At the ML-r2SCAN meta-GGA level, a single Rh ↔ V site swap in VRhPd2 in Pmmn, #59 (charge: 0) shows an antisite pair formation energy (nearby sites) of 0.59 eV. According to ML-r²SCAN+rVV10, a single Bi ↔ Sb site swap in Bi3SbSe3S3 in P21/m, #11 (charge: 0) has an antisite pair formation energy (nearby sites) of -0.06 eV.